Al0.125Ga0.875As0.875Sb0.125/Si heterojunction on a (001) Si substrate; ML-HSE06 + spin-orbit coupling (remark: this method failed a lab check); VBO (Al0.125Ga0.875As0.875Sb0.125 − Si): 0.68 eV